Estimated by a model fitted to DFT

| crystal | space group | case | functional | result |
|---|---|---|---|---|
| fluorite CeO2 | - | substitutional Ge on the Ce site directly beside a single Na atom replacing Ce | surrogate HSE06 | binding energy of the pair in charge state -1 0.76 eV |
| zinc-blende InP | - | O on P's site next to Sr on In's site | estimated HSE06 | fixed-charge binding energy (q = 0) 1.35 eV |
| bromellite (BeO) | - | defect pair of substitutional lithium on the beryllium site and a vanadium interstitial | ML-predicted HSE06 | binding energy (positive if they attract) (Li_Be(-1) + vanadium_i(0) → Li_Be–vanadium_i(-1)) 0.54 eV |
| monoclinic HfO2 | P21/c | interstitial oxygen beside a Li_Hf substitution | ML-predicted HSE06 | energy gain upon Li_Hf(0) + O_i(+1) → Li_Hf–O_i(+1) 1.94 eV |
| SiGe, ordered as zinc blende (the real alloy is random) | - | antimony atom occupying a silicon site next to a hydrogen interstitial | surrogate HSE06 | binding energy for E_F pinned at the valence band's top -0.32 eV |
| beta-Si3N4 | P63/m | Sn on the Si sublattice paired with one H atom in an interstitial position at nearest-neighbour distance | estimated HSE06 | binding energy of the -3 complex -0.71 eV |
| bixbyite Y2O3 | - | 1NN complex of an interstitial Ni atom with the Na-on-Y substitution | ML-HSE06 | reaction energy gain for Na_Y(-1) + Ni_i(+2) → Na_Y–Ni_i(+1) 2.21 eV |
| sinoite (Si2N2O) | - | S_N-F_i pair | ML-predicted HSE06 | binding energy (positive if they attract) (Fermi level at the conduction band's bottom) 0.39 eV |
| α-quartz SiO2 | - | Cu_i-O_i pair | ML-predicted HSE06 | stabilization energy of the pair in Cu_i(+1) + O_i(-2) → Cu_i–O_i(-1) 3.06 eV |
| HfZrO4 | Pc | Mg substituting for Zr paired with Na at an interstitial site at nearest-neighbour distance, an ordered alloy | ML-HSE06 | charge-conserving binding energy for Mg_Zr(0) + Na_i(+1) → Mg_Zr–Na_i(+1) 0.65 eV |
| hexagonal La2O3 | - | Y on La's site next to interstitial Co | ML-estimated HSE06 | charge-conserving binding energy for Y_La(0) + Co_i(+1) → Y_La–Co_i(+1) 0.23 eV |
| θ-Al2O3 | - | Cd in place of one Al atom paired with Ti on the Al site | ML-HSE06 | binding energy for E_F pinned at mid-gap 0.72 eV |
| c-In2O3 | - | nearest-neighbour configuration of the Cr_i defect and a vacant In site | ML-predicted HSE06 | binding energy of the pair in charge state +3 2.19 eV |
| wurtzite AlN | - | complex of W on the Al sublattice and B at a site normally held by Al at nearest-neighbour separation | ML-estimated HSE06 | fixed-charge binding energy (q = +1) 0.31 eV |
| rutile GeO2 | - | Si on the Ge sublattice immediately neighbouring substitutional C on the O site | ML-estimated HSE06 | binding energy (positive if they attract) (between neutral defects) 0.02 eV |
| 4H-SiC | - | Sn_Si-O_i pair | surrogate HSE06 | complex binding energy, Sn_Si(0) + O_i(-2) → Sn_Si–O_i(-2) 0.11 eV |